Estimated by a model fitted to DFT

hexagonal NbN(10-12) grown on cubic BaSnO3(100)
functional: ML-predicted r2SCAN+rVV10
remark: this method failed a lab check: work of separation
work of separation per unit area: 3.39 J/m^2

B2 TiRe(100) grown on rhombohedral CsGeI3(11-20)
functional: ML-predicted r2SCAN+rVV10
remark: this method failed a lab check: work of separation
work of separation per unit area: 1.85 J/m^2

cubic MgAu(110) grown on hexagonal Zr5Si3(10-10)
functional: ML-predicted r2SCAN+rVV10
work of separation per unit area: 2.84 J/m^2

cubic LiZn(110) grown on fcc Pt(111)
functional: ML-predicted r2SCAN+rVV10
work of separation per unit area: 3.96 J/m^2

R-3m LiPb(11-20) on Pnnm PtGe2(110)
functional: ML-predicted r2SCAN+rVV10
work of separation per unit area: 1.1 J/m^2

Im-3m Fe(110) on I4/mmm Tb2O2Te(102)
functional: ML-predicted r2SCAN+rVV10
remark: this method failed a lab check: work of separation
work of separation per unit area: 1.62 J/m^2

Fm-3m Au(110) on I41/amd Sn(110)
functional: ML-predicted r2SCAN+rVV10
work of separation per unit area: 2.07 J/m^2

chalcopyrite AgAlTe2(101) grown on rhombohedral KErTe2(0001)
functional: ML-predicted r2SCAN+rVV10
work of separation per unit area: 0.27 J/m^2